Si5Se [Cmcm], F on Se's site | ML-hybrid DFT (HSE06) (remark: further charges may be stable) | ε(+1/0) − Ev 0.4 eV
HfAl4GaFe2Si8Ir8 [P-4m2] | ML-DFT (r2SCAN) | plasma frequency ωp 3.1 eV
amorphous Sb47Sn42Si11 oxide | ML-r2SCAN+rVV10 (remark: a learned potential made the glass) | mass density 5.7 g/cm^3
Pt5Ga3/ZnO (000-1) | ML-r2SCAN with HSE06 band edges (remark: this method failed a lab check) | n-type Schottky barrier 0.1 eV